Ba0.5Sr0.5TiO3/PbSn0.25Ti0.75O3 heterostructure, strained to KTaO3 (001) by an ML model of a dielectric-dependent hybrid+SOC (remark: this method failed a lab check) → hole barrier from the first layer into the second -0.67 eV
Hf9N12Sc(113) (C2/m, no. 12) by ML-RPBE → adsorption energy of C by RPBE 3.07 eV